Estimated by a model fitted to DFT

Calculations on rhombohedral bismuth telluride (0001) with a cubic strontium selenide (100) overlayer with ML-estimated r2SCAN+rVV10 yield an ideal work of separation (W$_{sep}$) of 0.31 J m-2.
With ML-estimated r2SCAN+rVV10, we obtain for Pm-3m SrTl(110) on P63/mmc La(0001) an ideal work of separation (W$_{sep}$) of 1.47 J m-2.
With ML-estimated r2SCAN+rVV10, we obtain for hexagonal zinc oxide (11$\bar{2}$0) with a rocksaline MgMoN$_2$ (0001) overlayer an ideal work of separation (W$_{sep}$) of 2.29 J m-2.
Calculations on C2/m CuAl(001) on Pa-3 RuSe2(100) with ML-estimated r2SCAN+rVV10 (remark: this method failed a lab check: work of separation) yield an ideal work of separation (W$_{sep}$) of 1.61 J m-2.
With ML-estimated r2SCAN+rVV10, we obtain for cubic aluminum arsenide (110) with an orthorhombic cobalt sulfarsenide (010) overlayer an ideal work of separation (W$_{sep}$) of 1.03 J m-2.
Calculations on TiSi2-type RuAl$_2$ (111) with a body-centered tetragonal indium (001) overlayer with ML-estimated r2SCAN+rVV10 (remark: this method failed a lab check: work of separation) yield an ideal work of separation (W$_{sep}$) of 1.83 J m-2.
Calculations on orthorhombic antiperovskite Ba$_3$GeO (010) with a hexagonal ruthenium (10$\bar{1}$1) overlayer with ML-estimated r2SCAN+rVV10 (remark: this method failed a lab check: work of separation) yield an ideal work of separation (W$_{sep}$) of 1.36 J m-2.
With ML-estimated r2SCAN+rVV10, we obtain for trigonal barium zincate (10$\bar{1}$0) with a hexagonal magnesium diboride (10$\bar{1}$0) overlayer (remark: this method failed a lab check: work of separation) an ideal work of separation (W$_{sep}$) of 3.22 J m-2.
Calculations on β-K$_2$SO$_4$ (001) with a cubic lead sulfide (111) overlayer with ML-estimated r2SCAN+rVV10 yield an ideal work of separation (W$_{sep}$) of 0.42 J m-2.
Calculations on tetragonal Sr$_4$P$_2$O (110) with a tetragonal Ti$_4$O$_5$ (100) overlayer with ML-estimated r2SCAN+rVV10 (remark: this method failed a lab check: work of separation) yield an ideal work of separation (W$_{sep}$) of 0.94 J m-2.
Calculations on orthorhombic RuGa$_2$ (010) with a bcc lithium (100) overlayer with ML-estimated r2SCAN+rVV10 (remark: this method failed a lab check: work of separation) yield an ideal work of separation (W$_{sep}$) of 2.37 J m-2.
With ML-estimated r2SCAN+rVV10, we obtain for tetragonal copper dialuminide (211) with a cubic iron rhodium (110) overlayer an ideal work of separation (W$_{sep}$) of 3.45 J m-2.
With ML-estimated r2SCAN+rVV10, we obtain for a film of hafnium (0001) on vanadium monoboride (101) (remark: this method has passed no lab check, and failed one on pairs that react) a separation work of 4.56 J m-2.
With ML-estimated r2SCAN+rVV10, we obtain for tetragonal iron platinum (101) with a hexagonal manganese bismuth (10$\bar{1}$0) overlayer an ideal work of separation (W$_{sep}$) of 2.19 J m-2.
With ML-estimated r2SCAN+rVV10, we obtain for rhombohedral Ba$_2$BiSbO$_6$ (0001) with a cubic NiMnSb (111) overlayer (remark: this method failed a lab check: work of separation) an ideal work of separation (W$_{sep}$) of 1.88 J m-2.
With ML-estimated r2SCAN+rVV10, we obtain for orthorhombic aluminum tantalate (010) with a fcc rhodium (110) overlayer (remark: this method failed a lab check: work of separation) an ideal work of separation (W$_{sep}$) of 1.45 J m-2.
With ML-estimated r2SCAN+rVV10, we obtain for defect chalcopyrite zinc aluminum selenide (001) with a rhombohedral LaCuO$_3$ (01$\bar{1}$2) overlayer (remark: this method failed a lab check: work of separation) an ideal work of separation (W$_{sep}$) of 1.98 J m-2.
With ML-estimated r2SCAN+rVV10, we obtain for tetragonal strontium orthotitanate (001) with a cubic Laves phase NdPt$_2$ (100) overlayer (remark: this method failed a lab check: work of separation) an ideal work of separation (W$_{sep}$) of 1.65 J m-2.
Calculations on orthorhombic lead bromide (001) with a tetragonal niobium arsenide (101) overlayer with ML-estimated r2SCAN+rVV10 (remark: this method failed a lab check: work of separation) yield an ideal work of separation (W$_{sep}$) of 1.02 J m-2.
Calculations on Fm-3m Rh2P(100) on I-42d CuBSe2(101) with ML-estimated r2SCAN+rVV10 (remark: this method failed a lab check: work of separation) yield an ideal work of separation (W$_{sep}$) of 2.16 J m-2.
With ML-estimated r2SCAN+rVV10, we obtain for P6/mmm HfB2(10-11) on Pm-3n Cr3Si(111) an ideal work of separation (W$_{sep}$) of 4.32 J m-2.
Calculations on monoclinic tantalum diarsenide (20$\bar{1}$) with a β-Mo$_2$N (100) overlayer with ML-estimated r2SCAN+rVV10 yield an ideal work of separation (W$_{sep}$) of 2.55 J m-2.
With ML-estimated r2SCAN+rVV10, we obtain for hexagonal vanadium aluminum carbide (0001) with a hexagonal Mo$_2$GaC (0001) overlayer an ideal work of separation (W$_{sep}$) of 5.96 J m-2.
Calculations on cubic rubidium auride (110) with a monoclinic Sb$_2$AsS$_2$ (20$\bar{1}$) overlayer with ML-estimated r2SCAN+rVV10 yield an ideal work of separation (W$_{sep}$) of 0.7 J m-2.
Calculations on Pnma BaCl2(100) on P21/m V2O5(001) with ML-estimated r2SCAN+rVV10 yield an ideal work of separation (W$_{sep}$) of 0.25 J m-2.
With ML-estimated r2SCAN+rVV10, we obtain for hexagonal technetium (0001) with a hexagonal LaZn$_5$ (0001) overlayer an ideal work of separation (W$_{sep}$) of 3.85 J m-2.
With ML-estimated r2SCAN+rVV10, we obtain for Pm-3n Nb3Ge(100) on Pnma SrRuO3(010) an ideal work of separation (W$_{sep}$) of 4.62 J m-2.
With ML-estimated r2SCAN+rVV10, we obtain for orthorhombic Sr$_2$In$_2$O$_5$ (100) with a tetragonal TiAlN$_2$ (110) [rock salt (100)] overlayer (remark: this method failed a lab check: work of separation) an ideal work of separation (W$_{sep}$) of 2.2 J m-2.
With ML-estimated r2SCAN+rVV10, we obtain for cubic sodium bromide (100) with a β-YSF (0001) overlayer an ideal work of separation (W$_{sep}$) of 0.48 J m-2.
Calculations on cubic cesium hexachloroplumbate(IV) (111) with a rhombohedral thallium bismuth sulfide (0001) overlayer with ML-estimated r2SCAN+rVV10 yield an ideal work of separation (W$_{sep}$) of 0.21 J m-2.
With ML-estimated r2SCAN+rVV10, we obtain for cubic YIr$_2$ (110) with an α-Al (111) overlayer an ideal work of separation (W$_{sep}$) of 4.21 J m-2.
With ML-estimated r2SCAN+rVV10, we obtain for CsCl-type NdCd (100) with a tetragonal Pd$_4$Se (100) overlayer an ideal work of separation (W$_{sep}$) of 4.47 J m-2.